Rb4KTl3Br8 [R-3m]; ML-r²SCAN+rVV10; predicted Eg: 3.93 eV
LaAl₅Pt₅W₅ [R3, rhombohedral]; ML-r2SCAN; predicted Eg: 0.00 eV
MgGa2GeO6 [C2/c]; ML-r2SCAN; predicted Eg: 3.00 eV
LaMg₂MnGaP₄ [P2₁/m, monoclinic]; ML-r²SCAN+rVV10; predicted Eg: 0.52 eV
VP₁₈Pd₃Rh₂ [C2/m, monoclinic]; ML-r2SCAN; predicted Eg: 0.00 eV
Mg₂Pt₃Au₃ [Pmmm, orthorhombic]; ML-r2SCAN; predicted Eg: 0.00 eV
Pd₂BiPo [P-6m2, hexagonal]; ML-r²SCAN+rVV10; predicted Eg: 0.00 eV
K₅Mg₁₀Bi₄GaTe₂₀ [Pmn2₁, orthorhombic]; ML-r²SCAN+rVV10; predicted Eg: 1.33 eV
KY₃Te₄ [P-3m1, trigonal]; ML-r²SCAN+rVV10; predicted Eg: 0.00 eV
Cs2EuBr4 [I4/mmm]; ML-r²SCAN+rVV10; predicted Eg: 0.87 eV
Bi₆Fe₄O₁₅ [P1, triclinic]; ML-r²SCAN+U; predicted Eg: 2.41 eV
HgCdOSe [Pca21]; ML-r2SCAN; predicted Eg: 0.00 eV
Cr₆NiRh₅ [Immm, orthorhombic]; ML-r2SCAN; predicted Eg: 0.00 eV
Sr₄TeS₃ [R-3m, rhombohedral]; ML-r²SCAN+rVV10; predicted Eg: 1.77 eV
Au₂MoPb [P4/mmm, tetragonal]; ML-r²SCAN+rVV10; predicted Eg: 0.00 eV
CaCrF₄ [C2/c, monoclinic]; ML-r²SCAN+U; predicted Eg: 2.89 eV